Surrogate-model predictions

estimated HSE06 gives interstitially diffusing Fe carrying total charge +4 in Al2O3 in R-3c (corundum) a long-range migration barrier of 4.1 eV.